Machine-learning estimates, not calculations

orthorhombic Zn2SnO4(010) [spinel (110)] on SiC(110) [F-43m] by surrogate r2SCAN+rVV10 => work of separation 4.63 J/m²
Fm-3m Cu(111) on P63/mmc SrCuAs(10-12) by surrogate r2SCAN+rVV10 (remark: this method failed a lab check: work of separation) => work of separation 1.78 J/m²
cubic GaN(110) on trigonal GeO2(10-10) by surrogate r2SCAN+rVV10 => work of separation 1.84 J/m²
cubic SrO(100) on tetragonal BaCu2O2(001) by surrogate r2SCAN+rVV10 => work of separation 0.99 J/m²
hexagonal Tc(10-10) on hexagonal LaSeF(10-10) by surrogate r2SCAN+rVV10 (remark: this method failed a lab check: work of separation) => work of separation 0.73 J/m²
orthorhombic ScAlN2(110) [wurtzite (10-10)] on trigonal BeF2(10-10) by surrogate r2SCAN+rVV10 => work of separation 1.9 J/m²
orthorhombic W2C(010) on hexagonal Ta2GaC(0001) by surrogate r2SCAN+rVV10 => work of separation 5.62 J/m²
I4/mcm BaTe2(112) on F-43m CdTe(100) by surrogate r2SCAN+rVV10 => work of separation 0.55 J/m²
monoclinic LiTa3O8(110) on cubic Rb2PbCl6(110) by surrogate r2SCAN+rVV10 => work of separation 0.27 J/m²
trigonal La2O2S(01-11) on rhombohedral KSmS2(10-11) by surrogate r2SCAN+rVV10 => work of separation 0.78 J/m²
cubic MgAu(110) on hexagonal MnTe(0001) by surrogate r2SCAN+rVV10 (remark: this method failed a lab check: work of separation) => work of separation 0.66 J/m²
cubic Co(110) on orthorhombic PtGe2(010) by surrogate r2SCAN+rVV10 => work of separation 3.04 J/m²
orthorhombic LaInO3(100) on orthorhombic LaYO3(100) by surrogate r2SCAN+rVV10 => work of separation 2.6 J/m²
orthorhombic Sr3Sn2O7(100) on tetragonal LaSF(001) by surrogate r2SCAN+rVV10 => work of separation 0.9 J/m²
P6/mmm ThIr5(10-10) on I-4 Zr3Te(110) by surrogate r2SCAN+rVV10 => work of separation 5.7 J/m²
P6/mmm HfB2(10-11) on Pm-3m ErMg(110) by surrogate r2SCAN+rVV10 => work of separation 2.89 J/m²
tetragonal SrGa4(101) on cubic CuI(110) by surrogate r2SCAN+rVV10 (remark: this method failed a lab check: work of separation) => work of separation 1.1 J/m²
rhombohedral Bi3Se4(0001) on orthorhombic Cu3Al(100) by surrogate r2SCAN+rVV10 => work of separation 1.01 J/m²
hexagonal AlB2(10-12) on tetragonal La2O2Te(103) by surrogate r2SCAN+rVV10 (remark: this method failed a lab check: work of separation) => work of separation 1.17 J/m²
hexagonal TaGe2(10-10) on monoclinic PbTi3O7(001) by surrogate r2SCAN+rVV10 (remark: this method failed a lab check: work of separation) => work of separation 1.86 J/m²
Pm-3m FeRh(111) on Fm-3m Pb(100) by surrogate r2SCAN+rVV10 => work of separation 2.37 J/m²
hexagonal Ti3Al(0001) on trigonal Hf2N2S(0001) by surrogate r2SCAN+rVV10 (remark: this method failed a lab check: work of separation) => work of separation 3.03 J/m²
cubic KMgF3(110) on orthorhombic DyCl3(010) by surrogate r2SCAN+rVV10 => work of separation 0.22 J/m²
orthorhombic Cr3C2(101) on tetragonal ZnGeAs2(101) by surrogate r2SCAN+rVV10 (remark: this method failed a lab check: work of separation) => work of separation 2.26 J/m²